the Na0.5K0.5NbO3/Pb0.5Ca0.5ZrO3 heterojunction, strained to CaZrO3 (001) was studied in an ML model of a dielectric-dependent hybrid with spin–orbit coupling (remark: this method failed a lab check), where its valence band discontinuity ΔE_v (positive if higher in K0.5Na0.5NbO3) equals -0.92 eV.
Within ML-r²SCAN+rVV10, the (0001) surface of Sc2S3 (scandium sesquisulfide) [#166] is found to have an ionisation energy of 7.32 eV.
glassy Sc0.52Ta0.48O1.98 was studied in ML-r2SCAN (remark: a learned potential made the glass), where its static dielectric constant equals 20.2.
Within ML-r²SCAN+D3, glassy Ga0.11Ge0.45Te0.31S0.13 (remark: a learned potential made the glass) is found to have an estimated band gap E_g excluding band-tail states of 1.17 eV.